Surrogate-model predictions

beta-Ga2O3, gallium divacancy (v_Ga–v_Ga)
functional: estimated hybrid DFT (HSE06)
binding energy (positive if they attract) (v_Ga(-2) + v_Ga(-1) → v_Ga–v_Ga(-3)): 0.19 eV

GaN, N interstitial next to K at the Ga position (N_i–K_Ga)
functional: ML-estimated hybrid DFT (HSE06)
binding energy (positive if they attract) (K_Ga(-2) + N_i(0) → K_Ga–N_i(-2)): 0.54 eV

cubic CaF2 [Fm-3m, no. 225], N interstitial next to Re at the Ca position (N_i–Re_Ca)
functional: ML-estimated hybrid DFT (HSE06)
binding energy (positive if they attract) (Re_Ca(+2) + N_i(+1) → Re_Ca–N_i(+3)): 0.15 eV

2H-WSe2 [P63/mmc], Ni on W's site next to Sn on W's site
functional: ML-hybrid DFT (HSE06)
binding energy (positive if they attract) (Fermi level at the conduction band's bottom): -0.96 eV

m-O2Zr, missing Zr atom next to Lu at the Zr position (v_Zr–Lu_Zr)
functional: surrogate hybrid DFT (HSE06)
binding energy (positive if they attract) (Lu_Zr(-1) + v_Zr(-4) → Lu_Zr–v_Zr(-5)): -0.55 eV

α-Al2O3, Sc at the Al position next to C at the O position (Sc_Al–C_O)
functional: ML-estimated hybrid DFT (HSE06)
binding energy (positive if they attract) (C_O(+4) + Sc_Al(0) → C_O–Sc_Al(+4)): 0.51 eV

AsGa, C at the As position next to Ba at the Ga position (C_As–Ba_Ga)
functional: ML-hybrid DFT (HSE06)
binding energy (positive if they attract) (Ba_Ga(+1) + C_As(-1) → Ba_Ga–C_As(0)): 0.82 eV

AlAs, Sc at the Al position next to Ge at the Al position (Sc_Al–Ge_Al)
functional: ML-predicted hybrid DFT (HSE06)
binding energy (positive if they attract) (Ge_Al(+1) + Sc_Al(0) → Ge_Al–Sc_Al(+1)): 0.03 eV

rutile GeO2, Si at the Ge position next to Cu at the Ge position (Si_Ge–Cu_Ge)
functional: ML-hybrid DFT (HSE06)
binding energy (positive if they attract) (Cu_Ge(0) + Si_Ge(0) → Cu_Ge–Si_Ge(0)): 0.32 eV

m-HfO2, Sc at the Hf position next to Be at the Hf position (Sc_Hf–Be_Hf)
functional: surrogate hybrid DFT (HSE06)
binding energy (positive if they attract) (between neutral defects): 1.09 eV

monoclinic HfO4Zr [Pc, no. 7], missing Hf atom next to Sc at the Hf position (v_Hf–Sc_Hf), chemically ordered alloy
functional: ML-estimated hybrid DFT (HSE06)
binding energy (positive if they attract) (Sc_Hf(-1) + v_Hf(-2) → Sc_Hf–v_Hf(-3)): -0.01 eV

diamond cubic Si [Fd-3m], interstitial Co next to interstitial Na
functional: ML-hybrid DFT (HSE06)
binding energy (positive if they attract) (Co_i(0) + Na_i(+1) → Co_i–Na_i(+1)): 0.11 eV

h-BN, Li at the B position next to antisite B on the N sublattice (Li_B–B_N)
functional: estimated hybrid DFT (HSE06)
binding energy (positive if they attract) (B_N(0) + Li_B(0) → B_N–Li_B(0)): 3.84 eV

α-quartz O2Si, O interstitial next to the Na interstitial (O_i–Na_i)
functional: estimated hybrid DFT (HSE06)
binding energy (positive if they attract) (between neutral defects): 4.86 eV

CuAu-I ordered As2GaIn, Na at the In position next to Cu at the Ga position (Na_In–Cu_Ga), chemically ordered alloy
functional: ML-estimated hybrid DFT (HSE06)
binding energy (positive if they attract) (Cu_Ga(0) + Na_In(0) → Cu_Ga–Na_In(0)): 0.42 eV

diamond (C), F interstitial next to a substitutional Pd atom (F_i–Pd_C)
functional: surrogate hybrid DFT (HSE06)
binding energy (positive if they attract) (Fermi level at mid-gap): 1.33 eV

3C-CSi, N interstitial next to O at the C position (N_i–O_C)
functional: estimated hybrid DFT (HSE06)
binding energy (positive if they attract) (Fermi level at the conduction band's bottom): 2.44 eV

monoclinic GaInO4Zn [P2/m, no. 10], Si at the Zn position next to La at the In position (Si_Zn–La_In), chemically ordered alloy
functional: surrogate hybrid DFT (HSE06)
binding energy (positive if they attract) (La_In(0) + Si_Zn(+2) → La_In–Si_Zn(+2)): 0.13 eV

ceria (CeO2), Ce interstitial next to Ga at the Ce position (Ce_i–Ga_Ce)
functional: surrogate hybrid DFT (HSE06)
binding energy (positive if they attract) (between neutral defects): 4.83 eV

InP, P interstitial next to Ta at the In position (P_i–Ta_In)
functional: ML-estimated hybrid DFT (HSE06)
binding energy (positive if they attract) (Ta_In(0) + P_i(-1) → Ta_In–P_i(-1)): 1.31 eV

A-type La2O3, In at the La position next to Ge at the La position (In_La–Ge_La)
functional: ML-predicted hybrid DFT (HSE06)
binding energy (positive if they attract) (Fermi level at the conduction band's bottom): -0.15 eV

zinc-blende ZnSe [F-43m], vacancy of Se next to interstitial Be
functional: ML-estimated hybrid DFT (HSE06)
binding energy (positive if they attract) (between neutral defects): 1.8 eV

MgO [Fm-3m], Ga on O's site next to N on O's site
functional: ML-estimated hybrid DFT (HSE06)
binding energy (positive if they attract) (between neutral defects): 2.27 eV

Ge, substitutional Se atom next to a substitutional C atom (Se_Ge–C_Ge)
functional: ML-hybrid DFT (HSE06)
binding energy (positive if they attract) (Fermi level at the valence band's top): -0.25 eV

wurtzite ZnO [P63mc], S on O's site next to interstitial Fe
functional: estimated hybrid DFT (HSE06)
binding energy (positive if they attract) (Fermi level at the conduction band's bottom): 0.01 eV

2H-MoS2 [P63/mmc], interstitial Cl next to interstitial Li
functional: surrogate hybrid DFT (HSE06)
binding energy (positive if they attract) (Cl_i(0) + Li_i(+1) → Cl_i–Li_i(+1)): 0.24 eV

AlN, Fe interstitial next to Cl at the N position (Fe_i–Cl_N)
functional: ML-predicted hybrid DFT (HSE06)
binding energy (positive if they attract) (Cl_N(0) + Fe_i(0) → Cl_N–Fe_i(0)): 0.6 eV

wurtzite BeO, Ca at the Be position next to B at the Be position (Ca_Be–B_Be)
functional: surrogate hybrid DFT (HSE06)
binding energy (positive if they attract) (Fermi level at the valence band's top): -0.06 eV

cubic O3Y2 [Ia-3, no. 206], La at the Y position next to C at the O position (La_Y–C_O)
functional: estimated hybrid DFT (HSE06)
binding energy (positive if they attract) (C_O(+6) + La_Y(0) → C_O–La_Y(+6)): 0.03 eV

zinc-blende GeSi [F-43m, no. 216], Be at the Ge position next to Al at the Si position (Be_Ge–Al_Si), chemically ordered alloy
functional: surrogate hybrid DFT (HSE06)
binding energy (positive if they attract) (between neutral defects): -0.15 eV

2H-S2W, Nb at the W position next to Cd at the W position (Nb_W–Cd_W)
functional: surrogate hybrid DFT (HSE06)
binding energy (positive if they attract) (Cd_W(-2) + Nb_W(-1) → Cd_W–Nb_W(-3)): -1.08 eV

beta-Si3N4 [P63/m], C on N's site next to Re on Si's site
functional: ML-predicted hybrid DFT (HSE06)
binding energy (positive if they attract) (Fermi level at mid-gap): 1.43 eV